Machine-learning estimates, not calculations

ML-estimated r2SCAN+rVV10 run on Al(111) on Ta-ended TaN(10−11) (tungsten carbide structure) (remark: this method has passed no lab check, and failed one on pairs that react) finished: work of separation = 3.4 J/m²
ML-estimated r2SCAN+rVV10 run on Li (111)/HfSiS (001) finished: work of separation = 1.1 J/m²
ML-estimated r2SCAN+rVV10 run on TiSi2 (021) (Cmcm)/HoN (100) (remark: this method failed a lab check: work of separation) finished: work of separation = 1.8 J/m²
ML-estimated r2SCAN+rVV10 run on Pm-3m LaPb3(111) on Fm-3m HfC(100) finished: work of separation = 1.3 J/m²
ML-estimated r2SCAN+rVV10 run on NaCl (100)/CaO (100) finished: work of separation = 0.3 J/m²
ML-estimated r2SCAN+rVV10 run on TiSi2 (111) (Fddd)/Pd (111) finished: work of separation = 4.1 J/m²
ML-estimated r2SCAN+rVV10 run on Ba (110) deposited on Al-ended Ti3AlC2 (0001) (remark: this method has passed no lab check, and failed one on pairs that react) finished: work of separation = 1.6 J/m²
ML-estimated r2SCAN+rVV10 run on LaH2 (111)/Mo (111) finished: work of separation = 2.3 J/m²
ML-estimated r2SCAN+rVV10 run on P63/mmc Os(10-10) on I41/amd TaBO4(110) (remark: this method failed a lab check: work of separation) finished: work of separation = 1.9 J/m²
ML-estimated r2SCAN+rVV10 run on Sn (100) deposited on LaPO4 (010) (remark: this method failed a lab check: a work of adhesion's change between two substrates) finished: work of separation = 0.4 J/m²
ML-estimated r2SCAN+rVV10 run on NiSi3P4 (101)/trigonal GeO2 (10-10) finished: work of separation = 2.4 J/m²
ML-estimated r2SCAN+rVV10 run on YSi (001)/AgCuS (100) (remark: this method failed a lab check: work of separation) finished: work of separation = 2 J/m²
ML-estimated r2SCAN+rVV10 run on Hf (10-10)/ZrSiO4 (110) (remark: this method failed a lab check: work of separation) finished: work of separation = 2 J/m²
ML-estimated r2SCAN+rVV10 run on ZrRh3 (110)/SrMnO3 (110) (remark: this method failed a lab check: work of separation) finished: work of separation = 2.9 J/m²
ML-estimated r2SCAN+rVV10 run on Re (10-10)/OsAl2 (110) (remark: this method failed a lab check: work of separation) finished: work of separation = 4.8 J/m²
ML-estimated r2SCAN+rVV10 run on Co2MnSi (111)/BaTe2 (112) (remark: this method failed a lab check: work of separation) finished: work of separation = 1.8 J/m²
ML-estimated r2SCAN+rVV10 run on TaP (101)/Cr (110) finished: work of separation = 4 J/m²
ML-estimated r2SCAN+rVV10 run on TiSb2 (110)/Co2Si (001) finished: work of separation = 2.7 J/m²
ML-estimated r2SCAN+rVV10 run on rhombohedral MoS2 (0001)/BiInO3 (100) finished: work of separation = 0.4 J/m²
ML-estimated r2SCAN+rVV10 run on TaSi2 (0001)/K3P (0001) (remark: this method failed a lab check: work of separation) finished: work of separation = 0.6 J/m²
ML-estimated r2SCAN+rVV10 run on Ta3AlC2 (0001)/Nb3Ge (100) finished: work of separation = 4.8 J/m²
ML-estimated r2SCAN+rVV10 run on Cu (111)/NbB (111) finished: work of separation = 3.7 J/m²
ML-estimated r2SCAN+rVV10 run on CuAlS2 (101)/Ge (110) finished: work of separation = 1 J/m²
ML-estimated r2SCAN+rVV10 run on Au (110)/DyH2 (111) finished: work of separation = 2.4 J/m²